Approximate values from a learned model for materials that may not exist (not calculations):

[ML-DFT (r2SCAN)] Cu₃SiS₅ (P2/m): formation energy per atom = -0.39 eV atom⁻¹